{"formula": "Ga3In3Nb2", "sg": "Pmmm", "xc": "ML-r²SCAN", "predicted energy gap [eV]": 0.00}
{"formula": "Zr2Ge2RuWO12", "sg": "P-1", "xc": "ML-r²SCAN+U", "predicted energy gap [eV]": 0.80}